Machine-learning estimates, not calculations

Compound	Theory	Remark	Result
Fm-3m MgS(100)/Pnma K2SO4(001) stack	estimated r2SCAN+rVV10	-	work of separation (WoS) 0.38 J/m²
Cmcm Hf3AlN(001)/I4/mmm RbAgO(101) stack	estimated r2SCAN+rVV10	this method failed a lab check: work of separation	work of separation (WoS) 2.42 J/m²
P-3m1 Ta2C(0001) on P63/m Ba4Ta2O9(0001)	estimated r2SCAN+rVV10	this method failed a lab check: work of separation	work of separation (WoS) 0.46 J/m²
Fm-3m ZrC(100)/I41md NbP(001) stack	estimated r2SCAN+rVV10	-	work of separation (WoS) 5.21 J/m²
Y(0001) on Al2O3(01−12) (corundum structure)	estimated r2SCAN+rVV10	this method failed a lab check: a work of adhesion's change between two substrates	interfacial cleavage energy 1.82 J/m²
ZrO2(100) (polar orthorhombic hafnia structure)/Sn(100) interface	estimated r2SCAN+rVV10	this method failed a lab check: a work of adhesion's change between two substrates	interfacial cleavage energy 0.48 J/m²
P3121 IrGe4(0001)/P63mc ZnO(0001)B stack	estimated r2SCAN+rVV10	this method failed a lab check: work of separation	work of separation (WoS) 2.04 J/m²
P-4m2 CdZnTe2(100) [zincblende (110)]/I4/mcm SrS2(001) stack	estimated r2SCAN+rVV10	-	work of separation (WoS) 0.3 J/m²
Pm-3m LuPd(110)/Pbam Ca2SnO4(101) stack	estimated r2SCAN+rVV10	this method failed a lab check: work of separation	work of separation (WoS) 2.11 J/m²
Fm-3m Ag(111)/F-43m GaN(110) stack	estimated r2SCAN+rVV10	this method failed a lab check: work of separation	work of separation (WoS) 1.27 J/m²
P-3m1 Er2O2Se(0001)/I4/mmm Ca2ZnN2(110) stack	estimated r2SCAN+rVV10	-	work of separation (WoS) 0.95 J/m²
Fm-3m Li2Se(110)/F-43m TaRuSb(100) stack	estimated r2SCAN+rVV10	-	work of separation (WoS) 0.92 J/m²
P63/mmc Ti2InN(0001)/Pbca ZnAs(001) stack	estimated r2SCAN+rVV10	this method failed a lab check: work of separation	work of separation (WoS) 3.03 J/m²
C2/c Pd5B2(100)/Fm-3m Ni(110) stack	estimated r2SCAN+rVV10	-	work of separation (WoS) 3.85 J/m²
R-3m RbHoSe2(11-20)/Fm-3m Mg2Sn(111) stack	estimated r2SCAN+rVV10	-	work of separation (WoS) 0.78 J/m²
I-42d CuInSe2(110)/Fm-3m NaCl(100) stack	estimated r2SCAN+rVV10	-	work of separation (WoS) 0.29 J/m²
Pm-3m Ba3SnO(100) on Fm-3m LaMg3(100)	estimated r2SCAN+rVV10	-	work of separation (WoS) 1.44 J/m²
Fm-3m TbAs(100)/Fddd TiSi2(010) stack	estimated r2SCAN+rVV10	-	work of separation (WoS) 1.36 J/m²
P6/mmm NbAu2(10-11)/R-3m TlBiS2(0001) stack	estimated r2SCAN+rVV10	this method failed a lab check: work of separation	work of separation (WoS) 0.79 J/m²
P21/c Ba2TiO4(001)/I4/mmm Rb2CaH4(001) stack	estimated r2SCAN+rVV10	-	work of separation (WoS) 0.4 J/m²
Pm-3n Nb3Sn(110)/P63/mmc Ta2AlC(0001) stack	estimated r2SCAN+rVV10	-	work of separation (WoS) 4.64 J/m²
W(110) on BN(0001) (layered boron nitride structure)	estimated r2SCAN+rVV10	this method failed its lab check	interfacial cleavage energy 0.94 J/m²
I4/mmm TiGa3(001)/Fd-3m LaNi2(100) stack	estimated r2SCAN+rVV10	-	work of separation (WoS) 3.07 J/m²
P63/mcm Ti5Si3(0001)/Pm-3m Ni3Si(111) stack	estimated r2SCAN+rVV10	-	work of separation (WoS) 3.77 J/m²
P63/mmc Re(0001)/P63/mmc Hf(10-11) stack	estimated r2SCAN+rVV10	-	work of separation (WoS) 4.99 J/m²
Im-3m Nb(110)/P63/mmc Ta3AlC2(0001) stack	estimated r2SCAN+rVV10	-	work of separation (WoS) 5.36 J/m²
Pm-3m HoMg(100)/P63/mmc MoS2(0001) stack	estimated r2SCAN+rVV10	this method failed a lab check: work of separation	work of separation (WoS) 1.82 J/m²
Pnma Sn2S3(001)/I-42m Cu2HgSiTe4(110) stack	estimated r2SCAN+rVV10	-	work of separation (WoS) 0.3 J/m²
P4/mbm V3B2(100)/Pnna SnWO4(010) stack	estimated r2SCAN+rVV10	this method failed a lab check: work of separation	work of separation (WoS) 2.58 J/m²
P63/mmc Tc(0001) on P63mc ZnS(0001)B	estimated r2SCAN+rVV10	this method failed a lab check: work of separation	work of separation (WoS) 2.36 J/m²
Pmmn Ag3Sn(100)/Fd-3m PrMg2(111) stack	estimated r2SCAN+rVV10	-	work of separation (WoS) 1.97 J/m²
Pm-3n Mo3Ge(100)/Pa-3 CuS2(100) stack	estimated r2SCAN+rVV10	-	work of separation (WoS) 3.1 J/m²